Machine-learning estimates, not calculations

{"compound": "polar orthorhombic HfO2", "system": "C on O's site next to Nb on Hf's site", "method": "surrogate HSE06", "remark": "shallow levels aren't counted", "transition level for +3/-1 relative to the VBM [eV]": 2.83}
{"compound": "monoclinic ZrO2", "space_group": "P21/c", "system": "Sc substituting for Zr and a single Cu interstitial on neighbouring sites", "method": "ML-predicted HSE06", "remark": "shallow levels aren't counted", "(0/-2) level measured from the valence band maximum [eV]": 4.81}